* O dissolved in Ni at 750 K: ML-r2SCAN grain boundary segregation free energy -1.29 eV
* Sb in Ru at 400 K: ML-r2SCAN grain boundary segregation free energy -0.82 eV